In place of calculations or measurements, all entries below give a machine-learned model's estimate of what the named method would yield. Some random noise has been added.

The entry for a single Ti atom replacing Te and Ge substituting for Te side by side in monolayer MoTe2 records the ML-HSE06 neutral-state binding energy as 1.1 eV.
The entry for S substituting for O next to a single Cu atom replacing Ti in TiO2 (P42/mnm) records the ML-HSE06 neutral-pair binding energy (positive when the pair is more stable than its separate neutral parts) as 1.3 eV.
Evaluating the association energy (energy released on pairing, with all species neutral) for a complex of substitutional W on the Sr site and one Bi atom in place of a host O atom at nearest-neighbour separation in tetragonal SrTiO3 with ML-HSE06 gives 4.9 eV.
The ML-HSE06 data give the neutral-pair binding energy for a complex of an extra Hf atom between lattice sites and Br substituting for Se at nearest-neighbour separation in WSe2 (P63/mmc) as 0.3 eV.
For a single P atom replacing O next to the N_i defect in fluorite CeO2 (remark: all defects neutral), the ML-HSE06 pair binding energy is about 3.07 eV.
For an extra Cu atom between lattice sites next to interstitial O in ZrSiO4, the defect binding energy (pair and separate parts all uncharged, positive means bound) at the ML-HSE06 level of theory is 2.4 eV.
Result for BeO with a single Sc atom replacing Be sitting right next to the Be vacancy, ML-HSE06 level, pair binding strength (energy by which the neutral pair lies below its separate neutral constituents): 6.97 eV.
Density functional theory with ML-HSE06 puts the defect-pair binding energy for an interstitial Ta atom next to one Zr atom in place of a host La atom in LaAlO3 (remark: all defects neutral) at about 3.6 eV.
Modelling La2O3 (P-3m1) with the Bi_O substitutional defect sitting right next to Bi occupying one O site with ML-HSE06, one finds that the defect-pair binding energy (all species neutral, positive for attraction) is 0.96 eV.
Going by ML-HSE06, the pair dissociation energy (energy needed to split the neutral pair into isolated neutral defects) for the Si_Mo substitutional defect immediately neighbouring Au on the Mo sublattice in monolayer MoSe2 should be about 1.3 eV.
Q: What is the ML-HSE06 pair stabilization energy (energy saved by combining two neutral defects into a neutral complex) for a pair of adjacent defects in BAs (F-43m) comprising the Pd_B substitutional defect and one N atom in place of a host As atom? A: 2.62 eV.
Going by ML-HSE06, the pair binding energy for a single Be atom replacing Zn and an interstitial C atom in adjacent positions in the ZnTe (F-43m) lattice (remark: all defects neutral) should be 1.0 eV.
